formula  method  remark  p-type barrier height [eV]
ScNiGa₂/Si(111) interface, with segregated Ga  ML-r2SCAN with HSE06 band edges  this method failed a lab check  0.71